Predictions of a model fitted to DFT for materials that may not exist (not calculations)

When AlN(112̄0) (P6₃mc) contacted by Ti₃Al(0001) (P6₃/mmc) is calculated with ML-r²SCAN+rVV10 with HSE06 band edges (remark: this method failed a lab check), the barrier height ΦBn is 2.3 eV.

When Cs₂PtCl₆(111) (Fm3̄m) contacted by NbN(100) (Fm3̄m) is calculated with ML-r²SCAN+rVV10 with HSE06 band edges (remark: this method failed a lab check), the barrier height ΦBn is 0.8 eV.

We ran ML-r²SCAN+rVV10 with HSE06 band edges on Fm-3m Pd(100) on I-42d AgGaSe2(110), fit 2 (remark: this method failed a lab check) and found that its barrier height ΦBn is 0.3 eV.

When Ga₂AsP(100) (P4̄m2) [zincblende (110)] contacted by TiSb₂(101) (I4/mcm), fit 2 is calculated with ML-r²SCAN+rVV10 with HSE06 band edges (remark: this method failed a lab check), the barrier height ΦBn is 1.1 eV.

When Fm-3m Ca(111) on Ia-3 Gd2O3(110) is calculated with ML-r²SCAN+rVV10 with HSE06 band edges (remark: this method failed a lab check; 4f levels left out), the barrier height ΦBn is 0.8 eV.

We ran ML-r²SCAN+rVV10 with HSE06 band edges on P63/mmc La(0001) on F-43m GaAs(110), fit 3 (remark: this method failed a lab check) and found that its barrier height ΦBn is 0.6 eV.

We ran ML-r²SCAN+rVV10 with HSE06 band edges on ZnSnSb₂(110) (I4̄2d) contacted by HfMo₂(110) (Fd3̄m) (remark: this method failed a lab check) and found that its barrier height ΦBn is 0.3 eV.

When BaO(100) (Fm3̄m) contacted by RuO₂(110) (P4₂/mnm) is calculated with ML-r²SCAN+rVV10 with HSE06 band edges (remark: this method failed a lab check), the barrier height ΦBn is 2.5 eV.

We ran ML-r²SCAN+rVV10 with HSE06 band edges on P63/mmc Mg(0001) on R-3m MgB9N(0001) (remark: this method failed a lab check) and found that its barrier height ΦBn is 0.8 eV.

When MgO(100) (Fm3̄m) contacted by CaAg(010) (Cmcm) is calculated with ML-r²SCAN+rVV10 with HSE06 band edges (remark: this method failed a lab check), the barrier height ΦBn is 1.9 eV.

We ran ML-r²SCAN+rVV10 with HSE06 band edges on BaHI(001) (P4/nmm) contacted by YSi₂(101̄0) (P6/mmm) (remark: this method failed a lab check) and found that its barrier height ΦBn is 1.8 eV.

When Lu₂WO₆(001) (P2/c) contacted by MgAg(110) (Pm3̄m) is calculated with ML-r²SCAN+rVV10 with HSE06 band edges (remark: this method failed a lab check), the barrier height ΦBn is 0.5 eV.